Values estimated by a neural network for materials that may not exist (not first-principles results)

ML-HSE06 hybrid DFT run on monoclinic CdCu2GeSe3Te in #8, Mg dopant on a Cu site (Mg_Cu) (remark: further charges may be stable) finished: (+1/0) defect level above the top of the valence band = 0.77 eV